MgMn4S8 (space group R-3m, No. 166); ML-r2SCAN meta-GGA; predicted E_gap: 0.00 eV
ScTaIn2O7 (space group P-6, No. 174); ML-r2SCAN meta-GGA; predicted E_gap: 2.76 eV
Ba2CaTi3O9 (space group P4/mmm, No. 123); ML-r²SCAN+rVV10; predicted E_gap: 2.15 eV
Ca6Pr3Ga2S3N7 (space group P-1, No. 2); ML-r2SCAN meta-GGA (remark: 4f levels left out); predicted E_gap: 1.80 eV
Y2FeTe4 (space group C2, No. 5); ML-r²SCAN+rVV10; predicted E_gap: 0.34 eV
Sc3Se4 (space group C2/m, No. 12); ML-r²SCAN+rVV10; predicted E_gap: 0.00 eV
MnGeSbPt7 (space group I4/mmm, No. 139); ML-r2SCAN meta-GGA; predicted E_gap: 0.00 eV
C16H26Cl4N2O8Pt (space group P-1); ML-r²SCAN+rVV10; predicted E_gap: 2.21 eV